Crystal; Symmetry; Case; Method; Result
Hf-Co-Pt compound Hf4Co3Pt; I4/m; -; ML-r²SCAN; 650 nm reflectance 50 %
Li2DyTa2AsO10; Pna21; -; ML-r²SCAN; mean sound speed 3.7 km s⁻¹
Hf-Mn-Al compound Hf2Mn2Al; Immm; -; ML-r²SCAN; interband ε_2 at 1 eV 39
KTlGe2Te3; P213; -; ML-r2SCAN+rVV10; hydrostatic pressure coefficient of the energy gap -130 meV/GPa
titanium tantalum oxide (Ti5TaO12); C2/m; (20-1) face; ML-r²SCAN; tensile surface stress τ averaged over in-plane directions 1.1 N/m
Mg-Co-Ti compound MgCo2Ti; P4/mmm; -; ML-r²SCAN; single-crystal elastic constant C33 181 GPa
lanthanum iridium zinc boride (La2Ir6ZnB); R-3m; -; ML-r²SCAN; single-crystal elastic constant C13 133 GPa
Pb2B2O5; P1; -; ML-r²SCAN; hole Fröhlich coupling constant 6
BaZn2N2; C2/m; -; ML-r2SCAN shifted to the HSE06 gap; direct absorption coefficient at 589 nm 5 per μm
NbOBr3; C2/m; -; ML-HSE06; estimated smallest direct gap including spin–orbit coupling (SOC) 2.7 eV
ZnHfAs2O6; Cm; -; ML-r2SCAN shifted to the HSE06 gap; refractive index extrapolated to infinite wavelength 1.9
rubidium chromium hydride (Rb2CrH5); P21/c; -; ML-r2SCAN shifted to the HSE06 gap; long-wavelength refractive-index anisotropy 0.025
potassium chromium titanium sulfide (K2Cr2TiS6); C2/m; -; ML-r2SCAN+rVV10; electron effective mass m_n* (density of states) 6 m0
Bi-In-Sn compound BiInSn2; P4/mmm; -; ML-r²SCAN; interband ε_2 at 2 eV 24
hafnium cobalt silicide (HfCoSi); P-62m; -; ML-r²SCAN; visible light transmission (VLT) through a 10 nm film 20 %
τ-Zr2Co21B6; -; -; ML-r²SCAN; zero-point energy correction 50 meV/atom